Neural-network predictions (not simulated directly):

1L-WSSe (Se side down) contacted by Ru (11-20) was studied in ML-r²SCAN+rVV10 with HSE06 band edges (remark: this method failed a lab check), where its barrier height ΦBn equals 1.04 eV.
Within ML-r²SCAN+rVV10 with HSE06 band edges, 1L-PdSe2 contacted by NiSi2 (111) (remark: this method failed a lab check) is found to have a barrier height ΦBn of 0.98 eV.
1L-WSSe (Se side down) contacted by Nb2CS2 was studied in ML-r²SCAN+rVV10 with HSE06 band edges (remark: this method failed a lab check), where its barrier height ΦBn equals 1.97 eV.
1L-GeSe contacted by Ta (111) was studied in ML-r²SCAN+rVV10 with HSE06 band edges (remark: this method failed a lab check), where its barrier height ΦBn equals 1.17 eV.
Within ML-r²SCAN+rVV10 with HSE06 band edges, 1L-GeS contacted by Os (0001) (remark: this method failed a lab check) is found to have a barrier height ΦBn of 0.92 eV.
Within ML-r²SCAN+rVV10 with HSE06 band edges, 1L-PdSe2 contacted by RuAl (110) (remark: this method failed a lab check) is found to have a barrier height ΦBn of 1.00 eV.
Within ML-r²SCAN+rVV10 with HSE06 band edges, 1L-MoSi2N4 contacted by Rh (111) (remark: this method failed a lab check) is found to have a barrier height ΦBn of 0.72 eV.
Within ML-r²SCAN+rVV10 with HSE06 band edges, 1L-MoTe2 contacted by In (101) (remark: this method failed a lab check) is found to have a barrier height ΦBn of 0.36 eV.
Within ML-r²SCAN+rVV10 with HSE06 band edges, 1L-GaTe contacted by ZrTe2 (remark: this method failed a lab check) is found to have a barrier height ΦBn of 1.38 eV.
1L-Sb2Te3 contacted by CoSi2 (111) was studied in ML-r²SCAN+rVV10 with HSE06 band edges (remark: this method failed a lab check), where its barrier height ΦBn equals -0.03 eV.
1L-Bi2Te3 contacted by Sb (01-12) was studied in ML-r²SCAN+rVV10 with HSE06 band edges (remark: this method failed a lab check), where its barrier height ΦBn equals -0.62 eV.
monolayer GaTe on Bi(0001) was studied in ML-r²SCAN+rVV10 with HSE06 band edges (remark: this method failed a lab check), where its barrier height ΦBn equals 0.44 eV.
Within ML-r²SCAN+rVV10 with HSE06 band edges, 1L-MoSSe (Se side down) contacted by PdTe2 (remark: this method failed a lab check) is found to have a barrier height ΦBn of 1.09 eV.
1L-PdSe2 contacted by Mg (0001) was studied in ML-r²SCAN+rVV10 with HSE06 band edges (remark: this method failed a lab check), where its barrier height ΦBn equals 0.91 eV.
1L-WS2 contacted by Tl (10-10) was studied in ML-r²SCAN+rVV10 with HSE06 band edges (remark: this method failed a lab check), where its barrier height ΦBn equals 0.32 eV.
Within ML-r²SCAN+rVV10 with HSE06 band edges, 1L-ZrSe2 contacted by Ir (111) (remark: this method failed a lab check) is found to have a barrier height ΦBn of 0.47 eV.
Within ML-r²SCAN+rVV10 with HSE06 band edges, 1L-GaSe contacted by TiS2 (remark: this method failed a lab check) is found to have a barrier height ΦBn of 2.39 eV.
1L-SnO contacted by Fe (110) was studied in ML-r²SCAN+rVV10 with HSE06 band edges (remark: this method failed a lab check), where its barrier height ΦBn equals 1.66 eV.
1L-PdS2 contacted by Bi (01-12) was studied in ML-r²SCAN+rVV10 with HSE06 band edges (remark: this method failed a lab check), where its barrier height ΦBn equals 0.46 eV.
Within ML-r²SCAN+rVV10 with HSE06 band edges, 1L-MoSSe (S side down) contacted by Zr (0001) (remark: this method failed a lab check) is found to have a barrier height ΦBn of 0.74 eV.
1L-SnS2 contacted by TiN (110) was studied in ML-r²SCAN+rVV10 with HSE06 band edges (remark: this method failed a lab check), where its barrier height ΦBn equals 0.42 eV.
1L-GeS contacted by Ni (111) was studied in ML-r²SCAN+rVV10 with HSE06 band edges (remark: this method failed a lab check), where its barrier height ΦBn equals 0.93 eV.
Within ML-r²SCAN+rVV10 with HSE06 band edges, 1L-ZrSe2 contacted by Td-WTe2 (remark: this method failed a lab check) is found to have a barrier height ΦBn of 0.22 eV.
Within ML-r²SCAN+rVV10 with HSE06 band edges, 1L-InSe contacted by Pb (111) (remark: this method failed a lab check) is found to have a barrier height ΦBn of 0.09 eV.
1L-GeS contacted by Pt (111) was studied in ML-r²SCAN+rVV10 with HSE06 band edges (remark: this method failed a lab check), where its barrier height ΦBn equals 1.17 eV.
Within ML-r²SCAN+rVV10 with HSE06 band edges, 1L-GaSe contacted by TaC (100) (remark: this method failed a lab check) is found to have a barrier height ΦBn of 0.38 eV.
monolayer SnS2 on Co(10-10) was studied in ML-r²SCAN+rVV10 with HSE06 band edges (remark: this method failed a lab check), where its barrier height ΦBn equals 0.72 eV.
Within ML-r²SCAN+rVV10 with HSE06 band edges, 1L-GeS contacted by In (001) (remark: this method failed a lab check) is found to have a barrier height ΦBn of 0.85 eV.
monolayer BiOCl on NbS2 was studied in ML-r²SCAN+rVV10 with HSE06 band edges (remark: this method failed a lab check), where its barrier height ΦBn equals 1.57 eV.
Within ML-r²SCAN+rVV10 with HSE06 band edges, 1L-SnSe contacted by HfTe2 (remark: this method failed a lab check) is found to have a barrier height ΦBn of 1.44 eV.
Within ML-r²SCAN+rVV10 with HSE06 band edges, 1L-InSe contacted by Mo (110) (remark: this method failed a lab check) is found to have a barrier height ΦBn of 1.00 eV.
1L-SnS2 contacted by Cu (100) was studied in ML-r²SCAN+rVV10 with HSE06 band edges (remark: this method failed a lab check), where its barrier height ΦBn equals 0.47 eV.